| Formula | Functional | Remark | Predicted optical gap E_opt from Tauc extrapolation [eV] |
|---|---|---|---|
| a-Sn11As17Te72 | ML-r2SCAN with HSE06's shift | a learned potential made the glass; this method failed a lab check | 0.4 |
| a-Ti30Hf15Se55 | ML-r2SCAN with HSE06's shift | a learned potential made the glass; this method failed a lab check | 2.3 |
| a-(ZrO2)0.74(ZnO)0.219(Al2O3)0.042 | ML-r2SCAN with HSE06's shift | a learned potential made the glass; this method failed a lab check | 5.1 |
| a-(HfO2)0.675(Al2O3)0.25(ZrO2)0.075 | ML-r2SCAN with HSE06's shift | a learned potential made the glass; this method failed a lab check | 5.6 |
| a-Ba24Sb43S33 | ML-r2SCAN with HSE06's shift | a learned potential made the glass; this method failed a lab check | 1.2 |
| amorphous Ge40Te34S26 | ML-r2SCAN with HSE06's shift | a learned potential made the glass; this method failed a lab check | 0.7 |
| amorphous Si87Al7B6 oxide | ML-r2SCAN with HSE06's shift | a learned potential made the glass; this method failed a lab check | 7.7 |
| a-(Al2O3)0.48(Nb2O5)0.45(In2O3)0.07 | ML-r2SCAN with HSE06's shift | a learned potential made the glass; this method failed a lab check | 4.4 |
| a-Ge14As18Te39Se29 | ML-r2SCAN with HSE06's shift | a learned potential made the glass; this method failed a lab check | 1.0 |
| amorphous Ag77Mg12Nb11 oxide | ML-r2SCAN with HSE06's shift | a learned potential made the glass; this method failed a lab check | 2.3 |
| a-(SiO2)0.751(SrO)0.19(P2O5)0.037(La2O3)0.021 | ML-r2SCAN with HSE06's shift | a learned potential made the glass; this method failed a lab check | 6.7 |
| a-(Ta2O5)0.45(B2O3)0.32(Al2O3)0.23 | ML-r2SCAN with HSE06's shift | a learned potential made the glass; this method failed a lab check | 4.9 |